Estimates, from a fitted model

# ML-estimated highest phonon frequency [cm-1]; ML-estimated total thermal conductivity [W/(m K)]
Sr3Zr3Cr2O12: 768 3.07
I4/mcm KHF4: 1387 1.24
B1 Ni10 Sb6: 467 16.5
cubic Ga3 Li1 N6 Sr4 (No. 229): 746 2.62
Ag1 S6 Sb2 Ta1: 384 0.98
Sm3Sb9W2O31: 897 2.56